Machine-learning estimates, not calculations

ML-r2SCAN+rVV10 predicts that Al(100) deposited on K3Bi(10-10) (remark: this method failed a lab check: work of separation) has an interface separation energy of 0.52 J m⁻². ML-r2SCAN+rVV10 gives Nb(110) deposited on CdF2(110) (fluorite type) (remark: this method failed a lab check: a work of adhesion's change between two substrates) a work of interfacial separation per unit area of 2.52 J m⁻². ML-r2SCAN+rVV10 gives LiTl(110) deposited on hexagonal MoTe2(0001) (remark: this method failed a lab check: work of separation) an interface separation energy of 0.53 J m⁻². ML-r2SCAN+rVV10 gives LaRh(010) deposited on Li3Sb(100) (remark: this method failed a lab check: work of separation) an interface separation energy of 1.15 J m⁻². ML-r2SCAN+rVV10 gives Au(110) deposited on hexagonal CdS(0001)B (remark: this method failed a lab check: work of separation) an interface separation energy of 1.28 J m⁻². ML-r2SCAN+rVV10 gives I4/mcm Cr5B3(112) on Cmmm BiTi8O7(010) an interface separation energy of 3.02 J m⁻². ML-r2SCAN+rVV10 gives AlP(111)A deposited on ThCu2P2(0001) an interface separation energy of 1.37 J m⁻². ML-r2SCAN+rVV10 gives InGaAs2(100) [zincblende (110)] deposited on Th2N2Te(101) an interface separation energy of 0.69 J m⁻².